{"formula": "rhombohedral YAuAl₂", "sg": "R3̄m", "xc": "ML-DFT-r2SCAN", "heat of formation [eV atom⁻¹]": -0.71}